Surrogate-model predictions

| crystal | functional | work of separation [J/m^2] |
|---|---|---|
| P-1 HfZrO4(001) [baddeleyite (001)] on R-3m RbLuO2(10-14) | estimated r2SCAN+rVV10 | 0.98 |
| monoclinic Ni3Sn4(100) with an orthorhombic Nb3B4(001) overlayer | estimated r2SCAN+rVV10 | 3.99 |